Estimated by a model fitted to DFT

ML-predicted r²SCAN+rVV10 gives tetragonal Cs$_2$HgO$_2$(001) on a cubic BaS(100) substrate a work of separation per unit area of 0.7 J/m2.

ML-predicted r²SCAN+rVV10 predicts that the NiAl(110)/Ta$_3$N$_5$(110) interface (remark: this method failed its lab check) has an interface separation energy of 1.3 J/m2.

ML-predicted r²SCAN+rVV10 gives B2 HoRh(100) on a cubic PbS(100) substrate (remark: this method failed a lab check: work of separation) a work of separation per unit area of 2.3 J/m2.

ML-predicted r²SCAN+rVV10 gives the Hf(0001)/AlF$_3$(01$\bar{1}$2) interface (remark: this method failed a lab check: a work of adhesion's change between two substrates) an interface separation energy of 1.1 J/m2.

ML-predicted r²SCAN+rVV10 predicts that L21 Co$_2$MnAl(100) on a tetragonal Ti$_4$O$_5$(001) substrate has a work of separation per unit area of 2.8 J/m2.

ML-predicted r²SCAN+rVV10 predicts that tetragonal Hf$_3$Te$_2$(001) on a PbFCl-type NdSF(001) substrate (remark: this method failed a lab check: work of separation) has a work of separation per unit area of 0.3 J/m2.

ML-predicted r²SCAN+rVV10 gives MoSi2-type TaNi$_2$(112) on a chalcopyrite CuAlTe$_2$(110) substrate (remark: this method failed a lab check: work of separation) a work of separation per unit area of 2.4 J/m2.

ML-predicted r²SCAN+rVV10 gives Fm-3m CaO(100) on Fm-3m Li3Sb(100) a work of separation per unit area of 0.9 J/m2.

ML-predicted r²SCAN+rVV10 predicts that hexagonal LaCu$_2$(10$\bar{1}$1) on a tetragonal BaMoO$_4$(101) substrate (remark: this method failed a lab check: work of separation) has a work of separation per unit area of 1 J/m2.

ML-predicted r²SCAN+rVV10 gives D03 Fe$_3$Al(100) on an orthorhombic LaInO$_3$(100) substrate (remark: this method failed a lab check: work of separation) a work of separation per unit area of 2.4 J/m2.

ML-predicted r²SCAN+rVV10 gives hexagonal LaZn$_5$(0001) on a hexagonal LiPd(0001) substrate a work of separation per unit area of 3.2 J/m2.

ML-predicted r²SCAN+rVV10 gives I4/mcm V5Si3(100) on P42/mnm NiF2(100) (remark: this method failed a lab check: work of separation) a work of separation per unit area of 1.5 J/m2.

ML-predicted r²SCAN+rVV10 predicts that Fdd2 Ba3P4(010) on Pm-3m SrTiO3(100) has a work of separation per unit area of 1 J/m2.

ML-predicted r²SCAN+rVV10 gives tetragonal Sn(110) on a rhombohedral Ni$_3$S$_2$(21$\bar{3}$1) substrate a work of separation per unit area of 1.1 J/m2.

ML-predicted r²SCAN+rVV10 gives fcc Rh(100) on a bcc W(110) substrate a work of separation per unit area of 6.6 J/m2.

ML-predicted r²SCAN+rVV10 predicts that the Ag(111)/LiCl(001) interface (remark: this method failed a lab check: a work of adhesion's change between two substrates) has an interface separation energy of 0.4 J/m2.

ML-predicted r²SCAN+rVV10 gives L12 Ni$_3$Si(110) on an α-Pt$_2$Si(101) substrate a work of separation per unit area of 4.2 J/m2.

ML-predicted r²SCAN+rVV10 predicts that fcc Pt(110) on a rhombohedral MgCN$_2$(01$\bar{1}$2) substrate (remark: this method failed a lab check: work of separation) has a work of separation per unit area of 0.9 J/m2.

ML-predicted r²SCAN+rVV10 predicts that Pm-3m HoTl(110) on I4/m Hf5Te4(110) has a work of separation per unit area of 1.4 J/m2.

ML-predicted r²SCAN+rVV10 gives D03 Fe$_3$Si(110) on a cubic RbCl(110) substrate (remark: this method failed a lab check: work of separation) a work of separation per unit area of 0.4 J/m2.

ML-predicted r²SCAN+rVV10 predicts that P-3m1 Ta2C(01-11) on P-421c Pd4Se(100) has a work of separation per unit area of 4 J/m2.

ML-predicted r²SCAN+rVV10 predicts that cubic La$_2$O$_3$(110) on a perovskite YScO$_3$(001) substrate has a work of separation per unit area of 1.7 J/m2.

ML-predicted r²SCAN+rVV10 gives fcc Co(111) on a benitoite-type BaTiSi$_3$O$_9$(0001) substrate (remark: this method failed a lab check: work of separation) a work of separation per unit area of 1.6 J/m2.

ML-predicted r²SCAN+rVV10 predicts that cubic BaF$_2$(111) on a hexagonal Na$_3$As(0001) substrate has a work of separation per unit area of 0.4 J/m2.